Predictions of a model fitted to DFT (not simulated directly).

BiNbO4 [Pnna], Ba on Bi's site by an ML model of the study of a defect (r²SCAN, against HSE06's band edges) (remark: further charges may be stable) => defect formation enthalpy at mid-gap EF under the growth conditions most favourable to the defect 0.73 eV
Ge solute in hcp Co at 800 K by ML-r2SCAN meta-GGA => Gibbs energy of GB segregation -0.28 eV
P-3m1 La2O2S(0001) on F-43m CdSe(100) by ML-r²SCAN+rVV10 (remark: this method failed a lab check) => separation work 0.64 J m-2
Zr3V3C [Fd-3m] by ML-r2SCAN meta-GGA (remark: without LO-TO splitting) => highest optical phonon frequency at Γ 555 cm⁻¹
RbCuZnSe5 [P21/m, no. 11] by an ML model of an optimally tuned hybrid with spin-orbit coupling => predicted energy gap 1.97 eV
AgMo6Se8 Chevrel phase, (0001) facet by an ML model of the study of adsorption in HSE06 (starting from r²SCAN+rVV10's structures) => Ead of O using HSE06 1.34 eV
Rh(110)/ML MoSe2 by ML-r²SCAN+rVV10 with HSE06 band edges (remark: this method failed a lab check) => n-type barrier height 0.87 eV
Ca2Ga2SiO6(OH)2 [I-42m, no. 121], (102) facet by ML-r²SCAN+rVV10 => ionization energy 5.82 eV
V13Mn3 [Amm2, no. 38] by ML-r2SCAN meta-GGA => ΔEf -0.06 eV atom⁻¹
lithium metaphosphate [R-3, no. 148] by ML-r2SCAN meta-GGA (remark: without LO-TO splitting) => highest optical phonon frequency at Γ 1042 cm⁻¹
interface of In0.1875Ga0.8125As0.3125Sb0.6875 with AlSb, coherently strained to (001)-oriented InP by ML-HSE06 + SOC (remark: this method failed a lab check) => Ev(In0.1875Ga0.8125As0.3125Sb0.6875) - Ev(AlSb) 0.26 eV
glassy As12Te41Se47 by ML-r²SCAN+rVV10 (remark: a learned potential made the glass) => mass per unit volume 5.03 g/cm^3
amorphous Fe87Hf5N8 by ML-r2SCAN meta-GGA (remark: a learned potential made the glass; the modulus is about 15% above a fully relaxed glass's) => tensile modulus 143 GPa
Ag(Ga) alloy at 700 K by ML-r2SCAN meta-GGA => Gibbs energy of GB segregation -0.19 eV
Al2O3/FeW interface by ML-r2SCAN meta-GGA (remark: a learned potential made the glass) => work of separation W_sep without relaxation 2.45 J m-2
zinc disulfide [Pnnm, no. 58], (101) facet by ML-r²SCAN+rVV10 => specific surface energy 0.45 J m-2
Cr15Ta16WO88 [R3m, no. 160], (21-31) facet, from the bulk band edges by ML-HSE06 hybrid DFT => ionization energy 9.52 eV
bilayer of Sb2Se2S by ML-r²SCAN+rVV10 (remark: this method failed a lab check) => interfacial work of separation 0.297 J m-2
MgP2 [Pna21, no. 33], neutral vacant Mg site, Mg-rich by ML-r2SCAN meta-GGA => formation enthalpy 4.15 eV
ScV2Ru3 [P4/mmm] by ML-r2SCAN meta-GGA => ΔEf -0.44 eV atom⁻¹
Sc6Al6Tc4Sn3Pt12 [P4/mmm, no. 123] by ML-r2SCAN meta-GGA => shear modulus of elasticity 74 GPa
K2Rb4Be2O5 [P42/mnm, no. 136], vacant O site by ML-HSE06 hybrid DFT (remark: further charges may be stable) => ε(+/0) − Ev 2.95 eV
TiAl(110)/ferroelectric orthorhombic HfO2(100) interface by ML-r²SCAN+rVV10 (remark: this method failed a lab check) => separation work 2.08 J m-2
Sc5Ge3(10-11)/hexagonal MoTe2(0001) interface by ML-r²SCAN+rVV10 (remark: this method failed a lab check) => separation work 0.94 J m-2
amorphous Al59Hf41 oxynitride with 49% N by ML-r²SCAN+rVV10 (remark: a learned potential made the glass) => tensile modulus 173 GPa
Zn2Zr3O8 [C2/m, no. 12] by ML-r2SCAN meta-GGA => static dielectric constant ε0 22.6
Sn(110)/HfSiO4(100) interface by ML-r²SCAN+rVV10 with HSE06 band edges (remark: this method failed a lab check) => n-type barrier height 2.68 eV
amorphous Ge52B48 oxynitride with 29% N by ML-r2SCAN meta-GGA (remark: a learned potential made the glass) => static dielectric constant 6.04
TiMo7Ge4Si12 [I4/mmm, no. 139] by ML-r2SCAN meta-GGA => shear modulus of elasticity 164 GPa
BaSr2HfAl2O8 [P-3m1], neutral Sr vacancy, Sr-rich by ML-r2SCAN meta-GGA => formation enthalpy 9.28 eV
glassy Ge11Si8Se21S60 by ML-HSE06 hybrid DFT (remark: a learned potential made the glass) => predicted band gap Eg excluding band-tail states 2.94 eV
glassy (ZrO2)0.48(HfO2)0.402(Y2O3)0.117 by ML-r2SCAN meta-GGA (remark: a learned potential made the glass) => static dielectric constant 21.4